Formula  Space group  Method  Remark  Result
C15H16ClCuN3O2  P-1, no. 2  ML-r²SCAN and r²SCAN+rVV10  -  static dielectric constant κ 4.2
Cs2C2  I41/acd  ML-r2SCAN  -  effective mass of holes 2.6 m_e
Na5Ce2GeRhSe11  C2/m, no. 12  ML-r²SCAN+rVV10  -  formation energy from the elements -1.2 eV atom⁻¹
Ge0.875Sn0.125/Si0.78125Ge0.21875 heterostructure, (001) orientation, at the in-plane lattice constant of Si0.25Ge0.75  -  ML-HSE06+SOC  this method failed a lab check  VBO (Ge0.875Sn0.125 relative to Si0.78125Ge0.21875) 0.8 eV
β-Al0.75In0.5Ga0.75O3/β-Ga2O3 heterostructure, (001) orientation, at the in-plane lattice constant of β-Al1.5In0.5O3  -  an ML model of a dielectric-dependent hybrid+SOC  this method failed a lab check  CBO (β-Ga2O3 relative to β-Al0.75In0.5Ga0.75O3) 0.0 eV
GdCu(SO4)(OH)3  Pnma, no. 62  ML-r²SCAN+U  -  modulus of rigidity 37 GPa
In0.6875Al0.3125As0.3125Sb0.6875/In0.9375Al0.0625As0.6875P0.3125 on GaSb(110)  -  ML-HSE06+SOC  this method failed a lab check  VBO (In0.6875Al0.3125As0.3125Sb0.6875 relative to In0.9375Al0.0625As0.6875P0.3125) 0.6 eV
amorphous Fe0.66B0.22Zn0.12  -  ML-r2SCAN  a learned potential made the glass  per-atom formation energy 0.0 eV atom⁻¹
Co3Cu6Ru8Rh4  Pm, no. 6  ML-r2SCAN  -  bulk modulus 238 GPa
(0 0 1)-oriented Zr3Co2Si7 surface  P2/m, no. 10  ML-r2SCAN  -  work function Φ 4.7 eV
HfZrN  Pmn21  ML-PBEsol  -  predicted electronic band gap 0.0 eV
Sr0.5Pb0.5HfO3/LaScO3 heterostructure, (001) orientation, at the in-plane lattice constant of LaGa0.25Sc0.75O3  -  an ML model of a dielectric-dependent hybrid+SOC  this method failed a lab check  CBO (LaScO3 relative to Sr0.5Pb0.5HfO3) 1.4 eV